Rough figures, taken from calculations and perturbed at random

- monoclinic HfO2 (P21/c), N-for-O substitution next to a Ca-for-Hf substitution: approximate DFT-HSE06 (remark: the host may rearrange around Ca_Hf(0); the host may rearrange around N_O(+3)) E_b (isolated defects minus complex) for Ca_Hf (q = 0) + N_O (q = +3) ⇌ (Ca_Hf–N_O) (q = +3) 2.1 eV
- corundum (Al2O3), Zr-for-Al substitution next to a Zr-for-Al substitution: approximate DFT-HSE06 E_b (isolated defects minus complex) for Fermi energy at the conduction band edge 1.65 eV
- GaN, Sc-for-Ga substitution next to a C-for-N substitution: approximate DFT-HSE06 E_b (isolated defects minus complex) for neutral defects 0.28 eV
- α-quartz SiO2 (P3221), Al on Si's site next to Ga on Si's site: approximate DFT-HSE06 E_b (isolated defects minus complex) for Al_Si (q = -1) + Ga_Si (q = 0) ⇌ (Al_Si–Ga_Si) (q = -1) 0.77 eV
- ZnO, interstitial Zn next to a N-for-O substitution: approximate DFT-HSE06 E_b (isolated defects minus complex) for N_O (q = 0) + Zn_i (q = +2) ⇌ (N_O–Zn_i) (q = +2) 0.28 eV
- Si, substitutional Te next to substitutional Ge: approximate DFT-HSE06 E_b (isolated defects minus complex) for Fermi energy at the valence band edge 0.42 eV
- 4H-SiC (P63mc), Ti on Si's site next to a vacancy of Si: approximate DFT-HSE06 (remark: Ti_Si–v_Si can rearrange into a lower defect; v_Si can rearrange into a lower defect) E_b (isolated defects minus complex) for Ti_Si (q = 0) + V_Si (q = -2) ⇌ (Ti_Si–V_Si) (q = -2) 0.6 eV
- AlN, Zr-for-Al substitution next to a Ga-for-Al substitution: approximate DFT-HSE06 E_b (isolated defects minus complex) for Fermi energy at mid-gap 0.13 eV
- monoclinic ZrO2 (P21/c), Nb on Zr's site next to interstitial O: approximate DFT-HSE06 (remark: Nb_Zr–O_i(-3) is lower with its parts further apart; the host may rearrange around Nb_Zr–O_i(-3)) E_b (isolated defects minus complex) for Fermi energy at the conduction band edge -0.26 eV
- HfZrO4 (Pc), Zr monovacancy next to a Ta-for-Hf substitution, alloy with ordered site occupancy: approximate DFT-HSE06 (remark: Ta_Hf–v_Zr can rearrange into a lower defect; v_Zr can rearrange into a lower defect) E_b (isolated defects minus complex) for Ta_Hf (q = 0) + V_Zr (q = -4) ⇌ (Ta_Hf–V_Zr) (q = -4) 0.68 eV
- β-Ga2O3 (C2/m), F on O's site next to Ge on Ga's site: approximate DFT-HSE06 E_b (isolated defects minus complex) for F_O (q = +1) + Ge_Ga (q = +1) + 2 e⁻ ⇌ (F_O–Ge_Ga) (q = 0) -0.04 eV